Machine-learning estimates, not calculations

{"formula": "orthorhombic Rh₂O₃(001) on a cubic MgTe₂(110) substrate", "xc": "ML-estimated r2SCAN+rVV10", "work of interfacial separation [J m⁻²]": 2.1}
{"formula": "P-3m1 NiTe2(0001) on Pnma Pt3Ge2(100)", "xc": "ML-estimated r2SCAN+rVV10", "work of interfacial separation [J m⁻²]": 1.8}
{"formula": "La(001) on TiO2-ended SrTiO3(001) (cubic perovskite structure)", "xc": "ML-estimated r2SCAN+rVV10", "remark": "this method failed a lab check: a work of adhesion's change between two substrates", "work of separation (WoS) [J m⁻²]": 2.6}
{"formula": "cubic HfB₁₂(110) on a tetragonal BaWO₄(101) substrate", "xc": "ML-estimated r2SCAN+rVV10", "remark": "this method failed a lab check: work of separation", "work of interfacial separation [J m⁻²]": 1.2}
{"formula": "trigonal HfTe₂(0001) on a cubic CsAu(110) substrate", "xc": "ML-estimated r2SCAN+rVV10", "remark": "this method failed a lab check: work of separation", "work of interfacial separation [J m⁻²]": 0.4}
{"formula": "cubic In₂O₃(100) on a cubic CaO(100) substrate", "xc": "ML-estimated r2SCAN+rVV10", "work of interfacial separation [J m⁻²]": 1.1}
{"formula": "I4/mcm Fe2B(001) on Cmmm Nb5B6(010)", "xc": "ML-estimated r2SCAN+rVV10", "work of interfacial separation [J m⁻²]": 4.6}
{"formula": "I41md NbP(103) on Cmcm TaB(001)", "xc": "ML-estimated r2SCAN+rVV10", "work of interfacial separation [J m⁻²]": 3.5}
{"formula": "TiAl(101)–Sc-terminated ScB₂(0001) interface", "xc": "ML-estimated r2SCAN+rVV10", "remark": "this method has passed no lab check, and failed one on pairs that react", "work of separation (WoS) [J m⁻²]": 3.1}
{"formula": "hexagonal Zr₃Al₃C₅(0001) on a Mn5Si3-type Y₅Si₃(0001) substrate", "xc": "ML-estimated r2SCAN+rVV10", "work of interfacial separation [J m⁻²]": 2.5}
{"formula": "cubic YB₁₂(110) on a cubic GaN(110) substrate", "xc": "ML-estimated r2SCAN+rVV10", "remark": "this method failed a lab check: work of separation", "work of interfacial separation [J m⁻²]": 3.4}
{"formula": "NaCl-type ThGe(100) on a tetragonal BaZrN₂(001) substrate", "xc": "ML-estimated r2SCAN+rVV10", "remark": "this method failed a lab check: work of separation", "work of interfacial separation [J m⁻²]": 1.5}
{"formula": "cubic CsPbCl₃(110) on an orthorhombic BaSiN₂(010) substrate", "xc": "ML-estimated r2SCAN+rVV10", "work of interfacial separation [J m⁻²]": 0.4}
{"formula": "orthorhombic Pd₃Te₂(010) on a tetragonal BaWO₄(001) substrate", "xc": "ML-estimated r2SCAN+rVV10", "remark": "this method failed a lab check: work of separation", "work of interfacial separation [J m⁻²]": 0.6}
{"formula": "Fd-3m PrMg2(100) on P4/mmm TiAl(001)", "xc": "ML-estimated r2SCAN+rVV10", "work of interfacial separation [J m⁻²]": 2.8}
{"formula": "orthorhombic Rh₂O₃(001) on a cubic RbI(110) substrate", "xc": "ML-estimated r2SCAN+rVV10", "work of interfacial separation [J m⁻²]": 1}
{"formula": "fcc Pd(100) on a tetragonal Cu₂S(101) substrate", "xc": "ML-estimated r2SCAN+rVV10", "remark": "this method failed a lab check: work of separation", "work of interfacial separation [J m⁻²]": 2.3}
{"formula": "NiAl(110)–TaN-terminated tungsten carbide-structured TaN(101̄1) interface", "xc": "ML-estimated r2SCAN+rVV10", "remark": "this method has passed no lab check, and failed one on pairs that react", "work of separation (WoS) [J m⁻²]": 2.9}
{"formula": "trigonal SrZn₂As₂(101̄1) on a tetragonal Sr₂TiO₄(110) substrate", "xc": "ML-estimated r2SCAN+rVV10", "work of interfacial separation [J m⁻²]": 0.6}
{"formula": "cubic TiC(100) on a rock-salt ThSe(100) substrate", "xc": "ML-estimated r2SCAN+rVV10", "work of interfacial separation [J m⁻²]": 1.7}
{"formula": "cubic La(111) on a cubic RhSi(100) substrate", "xc": "ML-estimated r2SCAN+rVV10", "work of interfacial separation [J m⁻²]": 3}
{"formula": "trigonal HfTe₂(0001) on a tetragonal MgSiAs₂(110) substrate", "xc": "ML-estimated r2SCAN+rVV10", "remark": "this method failed a lab check: work of separation", "work of interfacial separation [J m⁻²]": 0.2}
{"formula": "Immm V3B4(112) on Fm-3m ThP(100)", "xc": "ML-estimated r2SCAN+rVV10", "work of interfacial separation [J m⁻²]": 2.2}
{"formula": "Al(111)–La-terminated La₂SiO₅(010) interface", "xc": "ML-estimated r2SCAN+rVV10", "remark": "this method failed a lab check: a work of adhesion's change between two substrates", "work of separation (WoS) [J m⁻²]": 1.3}
{"formula": "Im-3m Li(100) on R-3m LiPb(10-11)", "xc": "ML-estimated r2SCAN+rVV10", "work of interfacial separation [J m⁻²]": 1.7}
{"formula": "tetragonal SrNb₄O₆(001) on a cubic BaNbO₃(100) substrate", "xc": "ML-estimated r2SCAN+rVV10", "work of interfacial separation [J m⁻²]": 2.9}
{"formula": "CsCl-type HoHg(110) on a trigonal Ti₆O(101̄0) substrate", "xc": "ML-estimated r2SCAN+rVV10", "work of interfacial separation [J m⁻²]": 2.9}
{"formula": "tetragonal Ba₂SnO₄(001) on a cubic SrF₂(111) substrate", "xc": "ML-estimated r2SCAN+rVV10", "work of interfacial separation [J m⁻²]": 0.3}
{"formula": "hexagonal ZnO(0001)A on a rhombohedral CdCl₂(0001) substrate", "xc": "ML-estimated r2SCAN+rVV10", "work of interfacial separation [J m⁻²]": 0.7}
{"formula": "Pm-3m NdB6(111) on P-62m TaN(10-10)", "xc": "ML-estimated r2SCAN+rVV10", "work of interfacial separation [J m⁻²]": 3.4}
{"formula": "CsCl-type TmTl(100) on an orthorhombic Sr₂Ge(001) substrate", "xc": "ML-estimated r2SCAN+rVV10", "remark": "this method failed a lab check: work of separation", "work of interfacial separation [J m⁻²]": 1.5}
{"formula": "antiperovskite Ti₃AlN(110) on a hexagonal MnSb(101̄0) substrate", "xc": "ML-estimated r2SCAN+rVV10", "work of interfacial separation [J m⁻²]": 3.1}